Machine-learning estimates, not calculations

estimated r2SCAN+rVV10 predicts that Pm-3m TmMg(110) on P6/mmm MgB2(10-11) has a work of interfacial separation of 2.52 J m⁻².

estimated r2SCAN+rVV10 predicts that the hexagonal NbSe2(0001)/cubic PbTe(100) interface (remark: this method failed a lab check: work of separation) has a work of interfacial separation of 0.47 J m⁻².

estimated r2SCAN+rVV10 gives the cubic NiSi2(111)/GaSe(0001) (P6_3/mmc) interface (remark: this method failed a lab check: work of separation) a work of interfacial separation of 0.33 J m⁻².

estimated r2SCAN+rVV10 gives the tetragonal Ta2Ni(110)/orthorhombic HfSi2(010) interface a work of interfacial separation of 5.04 J m⁻².